Ca5La6Si6Ru3Au2 (space group P3m1, #156) | ML-r2SCAN meta-GGA | real part of the dielectric function at 633 nm: 3.9
Ba2SnBi (space group P4/mmm, #123) | ML-r2SCAN+rVV10 | real part of the dielectric function at 633 nm: -0.4
Pt2Ge3Au3 (space group Immm) | ML-r2SCAN meta-GGA | real part of the dielectric function at 633 nm: -8.4
BaCa11Si2Au3 (space group I4/mmm, #139) | ML-r2SCAN meta-GGA | real part of the dielectric function at 633 nm: -3.6
Ru2MnAl (space group Fm-3m, #225) | ML-r2SCAN meta-GGA | real part of the dielectric function at 633 nm: 3.9
NiRuIr2 (space group I-4m2, #119) | ML-r2SCAN meta-GGA | real part of the dielectric function at 633 nm: -19.6
ZrAuAl (space group P-62m, #189) | ML-r2SCAN meta-GGA | real part of the dielectric function at 633 nm: 4.9
Al4VFe3Ni4Ir4 (space group I-4m2, #119) | ML-r2SCAN meta-GGA | real part of the dielectric function at 633 nm: 3.5
Ag3CuZn12 (space group Pmm2, #25) | ML-r2SCAN meta-GGA | real part of the dielectric function at 633 nm: -14.6
SiRh2Zn (space group P4/mmm, #123) | ML-r2SCAN meta-GGA | real part of the dielectric function at 633 nm: 2.2
Zr2Co3Cu (space group P63/mmc, #194) | ML-r2SCAN meta-GGA | real part of the dielectric function at 633 nm: -4.5
Pt15Zn4Bi (space group P4/mmm, #123) | ML-r2SCAN meta-GGA | real part of the dielectric function at 633 nm: -4.3
Ba2Zn2Al (space group R-3m) | ML-r2SCAN+rVV10 | real part of the dielectric function at 633 nm: -3.4
Mg3PtPd3Sn2 (space group P-62m, #189) | ML-r2SCAN meta-GGA | real part of the dielectric function at 633 nm: -7.8
GaNi2Au6 (space group P42/mnm, #136) | ML-r2SCAN meta-GGA | real part of the dielectric function at 633 nm: -8.5
Pt4IrMo2 (space group P4/mmm, #123) | ML-r2SCAN meta-GGA | real part of the dielectric function at 633 nm: -9.7
BiPt2Se3 (space group P-3m1, #164) | ML-r2SCAN+rVV10 | real part of the dielectric function at 633 nm: 1.6
SrScPd4Sn2 (space group P-6m2, #187) | ML-r2SCAN meta-GGA | real part of the dielectric function at 633 nm: -1.7
CaGa2Al (space group Pnma, #62) | ML-r2SCAN meta-GGA | real part of the dielectric function at 633 nm: 9.6
Ni3InTe2 (space group I4/mmm) | ML-r2SCAN meta-GGA | real part of the dielectric function at 633 nm: -2.0
LaZr4Cu (space group Cmmm, #65) | ML-r2SCAN meta-GGA | real part of the dielectric function at 633 nm: -6.6
Ca3ScZn2In4Ga5 (space group Immm, #71) | ML-r2SCAN meta-GGA | real part of the dielectric function at 633 nm: -3.1
Y3Hf14Mg9Ru14 (space group P-1, #2) | ML-r2SCAN meta-GGA | real part of the dielectric function at 633 nm: 5.2
BiCu4Si2 (space group R-3m, #166) | ML-r2SCAN meta-GGA | real part of the dielectric function at 633 nm: -7.4
Sr8MgAg3Ir8Au2 (space group P-3m1, #164) | ML-r2SCAN meta-GGA | real part of the dielectric function at 633 nm: -0.3
Zr6TcBi2 (space group Aea2) | ML-r2SCAN meta-GGA | real part of the dielectric function at 633 nm: 1.7
BaNiAl3 (space group Cmcm, #63) | ML-r2SCAN meta-GGA | real part of the dielectric function at 633 nm: -3.1
Ce3In12CuPd (space group I4/mcm, #140) | ML-r2SCAN meta-GGA | real part of the dielectric function at 633 nm: -12.4
HfNiRhP (space group F-43m, #216) | ML-r2SCAN meta-GGA | real part of the dielectric function at 633 nm: 8.4
Ta2BSb (space group P63/mmc, #194) | ML-r2SCAN meta-GGA | real part of the dielectric function at 633 nm: 2.3
CaGa2Mg (space group Cmcm, #63) | ML-r2SCAN meta-GGA | real part of the dielectric function at 633 nm: -2.7
Mg7Ag4Mo2Rh7Au4 (space group P3m1, #156) | ML-r2SCAN meta-GGA | real part of the dielectric function at 633 nm: -5.1